Machine-learning estimates, not calculations

Compound  Functional  Remark  Work of separation per unit area [J m⁻²]
C2/c SrSiO3(11-1) on P-3m1 SrMg2As2(10-11)  estimated r2SCAN+rVV10  -  0.64
KTaO$_3$ (110)/Ba$_3$V$_2$O$_8$ (01$\bar{1}$2) stack  estimated r2SCAN+rVV10  -  1.15
P63/mcm Ti5Si3(10-10) on Fm-3m GeTe(110)  estimated r2SCAN+rVV10  this method failed a lab check: work of separation  2.7
SrZnF$_4$ (001)/Gd$_3$NbO$_7$ (010) stack  estimated r2SCAN+rVV10  -  1.43